ML estimates for materials that may not exist (not simulated directly)

[ML-r2SCAN+rVV10 with HSE06 band edges] CoAl(110) on Al2SiO5(001) (andalusite structure): n-type Schottky barrier = 3.51 eV
[ML-DFT-r2SCAN] Ba6PdAu2 (P21/c): K0 = 15.8 GPa